# A fitted model's guesses

At the ML-r2SCAN+rVV10 with HSE06 band edges level, Li replacing Zn in rhombohedral Sc$_2$ZnS$_4$ (R$\bar{3}$m) (in the growth limit that most favours this defect) (remark: further charges may be stable) shows an E$_{form}$ (E$_F$ at midgap) of 0.17 eV.
At the ML-r2SCAN+rVV10 with HSE06 band edges level, Sn replacing Ge in rhombohedral GeSe (R$\bar{3}$m) (in the growth limit that most favours this defect) (remark: further charges may be stable) shows an E$_{form}$ (E$_F$ at midgap) of 0.18 eV.
At the ML-r2SCAN with HSE06 band edges level, a missing Hf atom in triclinic HfGeO$_4$ (P$\bar{1}$) (in the growth limit that most favours this defect) (remark: further charges may be stable) shows an E$_{form}$ (E$_F$ at midgap) of 4.75 eV.
According to ML-r2SCAN with HSE06 band edges, O replacing P in orthorhombic RuAsP (Pmn2$_1$) (in the growth limit that most favours this defect) (remark: further charges may be stable) has an E$_{form}$ (E$_F$ at midgap) of 2.41 eV.
At the ML-r2SCAN+rVV10 with HSE06 band edges level, Ni replacing Mg in rhombohedral CdMgTeSe (R3m) (in the growth limit that most favours this defect) (remark: further charges may be stable) shows an E$_{form}$ (E$_F$ at midgap) of 0.82 eV.
According to ML-r2SCAN with HSE06 band edges, a vacancy on the Ge sublattice (V_Ge) in TiSnGe₂Se₆ (R3) (at the chemical potential limit most favorable to the defect) (remark: further charges may be stable) has an E$_{form}$ (E$_F$ at midgap) of 0.68 eV.
According to ML-r2SCAN+rVV10 with HSE06 band edges, Co replacing Mg in spinel MgSc$_2$Te$_4$ (in the growth limit that most favours this defect) (remark: further charges may be stable) has an E$_{form}$ (E$_F$ at midgap) of 0.54 eV.
According to ML-r2SCAN with HSE06 band edges, Ga on Be's site in BeZnSi2As4 (I-4) (in the growth that favours it most) (remark: further charges may be stable) has an E$_{form}$ (E$_F$ at midgap) of 0.35 eV.
At the ML-r2SCAN+rVV10 with HSE06 band edges level, Zn replacing Sb in tetragonal Ba$_2$GeSb$_4$S$_{10}$ (P4$_2$/mbc) (in the growth limit that most favours this defect) (remark: further charges may be stable) shows an E$_{form}$ (E$_F$ at midgap) of 0.76 eV.
According to ML-r2SCAN with HSE06 band edges, Y replacing B in tetragonal CuBO$_2$ (I$\bar{4}$2d) (in the growth limit that most favours this defect) (remark: further charges may be stable) has an E$_{form}$ (E$_F$ at midgap) of 3.34 eV.
According to ML-r2SCAN with HSE06 band edges, Mg replacing Zr in monoclinic Zr$_3$Sr$_2$O$_8$ (C2/m) (in the growth limit that most favours this defect) (remark: further charges may be stable) has an E$_{form}$ (E$_F$ at midgap) of 0.69 eV.
At the ML-r2SCAN with HSE06 band edges level, a missing O atom in triclinic V$_5$Mg$_8$O$_{16}$ (P1) (in the growth limit that most favours this defect) (remark: further charges may be stable) shows an E$_{form}$ (E$_F$ at midgap) of 1.61 eV.
According to ML-r2SCAN with HSE06 band edges, Ge replacing P in tetragonal ZnCdSi$_2$P$_4$ (I$\bar{4}$) (in the growth limit that most favours this defect) (remark: further charges may be stable) has an E$_{form}$ (E$_F$ at midgap) of 1.05 eV.
According to an ML model of the study of a defect (r2SCAN, against HSE06's band edges, with one trapped carrier's self-interaction removed), I replacing Se in tetragonal Cd$_3$Mg$_4$Se$_2$S$_5$ (I$\bar{4}$m2) (remark: further charges may be stable) has a defect formation energy E$_f$ (E$_F$ at midgap, most favorable chemical potentials) of 0.14 eV.
According to an ML model of the study of a defect (r2SCAN+rVV10, against HSE06's band edges), Ti replacing Si in monoclinic SiSeS (P2$_1$/c) (remark: further charges may be stable) has a defect formation energy E$_f$ (E$_F$ at midgap, most favorable chemical potentials) of 0.91 eV.
According to ML-r2SCAN+rVV10 with HSE06 band edges, P on Se's site in Zn2TeSe (R3m) (in the growth that favours it most) (remark: further charges may be stable) has an E$_{form}$ (E$_F$ at midgap) of 0.02 eV.
According to ML-r2SCAN with HSE06 band edges, Ca at an interstitial site in cubic CoTiSb (F$\bar{4}$3m) (in the growth limit that most favours this defect) (remark: further charges may be stable) has an E$_{form}$ (E$_F$ at midgap) of 4.65 eV.
At the ML-r2SCAN with HSE06 band edges level, Nb replacing Hf in rhombohedral HfBi$_2$CaO$_6$ (R3) (in the growth limit that most favours this defect) (remark: further charges may be stable) shows an E$_{form}$ (E$_F$ at midgap) of 0.61 eV.
At the ML model of the study of a defect (r2SCAN, against HSE06's band edges) level, Zn at an interstitial site in cubic CoPaGe (F$\bar{4}$3m) (remark: further charges may be stable) shows a defect formation energy E$_f$ (E$_F$ at midgap, most favorable chemical potentials) of 1.96 eV.
According to ML-r2SCAN with HSE06 band edges, Li at an interstitial site in rhombohedral BaCN$_2$ (R$\bar{3}$m) (in the growth limit that most favours this defect) (remark: further charges may be stable) has an E$_{form}$ (E$_F$ at midgap) of -0.35 eV.
According to ML-r2SCAN+rVV10 with HSE06 band edges, Se replacing P in orthorhombic SiP$_2$ (Pbam) (in the growth limit that most favours this defect) (remark: further charges may be stable) has an E$_{form}$ (E$_F$ at midgap) of 0.71 eV.
At the ML model of the study of a defect (r2SCAN+rVV10, against HSE06's band edges) level, H at an interstitial site in orthorhombic MgB$_{12}$C$_2$ (Imma) (remark: further charges may be stable) shows a defect formation energy E$_f$ (E$_F$ at midgap, most favorable chemical potentials) of 1.77 eV.
According to ML-r2SCAN+rVV10 with HSE06 band edges, H at an interstitial site in hexagonal LiAt (P6$_3$/mmc) (in the growth limit that most favours this defect) (remark: further charges may be stable) has an E$_{form}$ (E$_F$ at midgap) of 2.26 eV.
According to an ML model of the study of a defect (r2SCAN+rVV10, against HSE06's band edges), Ag at an interstitial site in monoclinic WSn$_3$O$_6$ (C2/c) (remark: further charges may be stable) has a defect formation energy E$_f$ (E$_F$ at midgap, most favorable chemical potentials) of 0.66 eV.
According to ML-r2SCAN with HSE06 band edges, Np on S's site in Np3Cu3GeS8 (P21/c) (in the growth that favours it most) (remark: further charges may be stable) has an E$_{form}$ (E$_F$ at midgap) of 4.16 eV.
At the ML-r2SCAN with HSE06 band edges level, Er replacing Sr in triclinic Sr$_2$AsS$_3$N (P$\bar{1}$) (in the growth limit that most favours this defect) (remark: further charges may be stable) shows an E$_{form}$ (E$_F$ at midgap) of 1.28 eV.
At the ML model of the study of a defect (r2SCAN, against HSE06's band edges, with one trapped carrier's self-interaction removed) level, H at an interstitial site in tetragonal Ga$_2$Sr$_3$O$_6$ (I4/mmm) (remark: further charges may be stable) shows a defect formation energy E$_f$ (E$_F$ at midgap, most favorable chemical potentials) of 0.47 eV.
At the ML-r2SCAN with HSE06 band edges level, Be vacancy in SrBe2Si2O7 (Pmn21) (in the growth that favours it most) (remark: further charges may be stable) shows an E$_{form}$ (E$_F$ at midgap) of 1.13 eV.
According to an ML model of the study of a defect (r2SCAN, against HSE06's band edges, with one trapped carrier's self-interaction removed), Mg replacing Sn in orthorhombic ordered Sn$_{0.25}$Si$_{0.75}$O$_2$ (Pmm2) (remark: further charges may be stable) has a defect formation energy E$_f$ (E$_F$ at midgap, most favorable chemical potentials) of 1.51 eV.
According to ML-r2SCAN with HSE06 band edges, a missing P atom in hexagonal Ba$_3$AlO$_3$P (P6$_3$/mmc) (in the growth limit that most favours this defect) (remark: further charges may be stable) has an E$_{form}$ (E$_F$ at midgap) of 0.30 eV.
At the ML model of the study of a defect (r2SCAN, against HSE06's band edges) level, Be replacing Al in tetragonal Al$_2$CS (I$\bar{4}$2d) (remark: further charges may be stable) shows a defect formation energy E$_f$ (E$_F$ at midgap, most favorable chemical potentials) of 2.04 eV.
At the ML-r2SCAN with HSE06 band edges level, N replacing Ga in rhombohedral ordered GaAs$_{0.5}$P$_{0.5}$ (R3m) (in the growth limit that most favours this defect) (remark: further charges may be stable) shows an E$_{form}$ (E$_F$ at midgap) of 4.27 eV.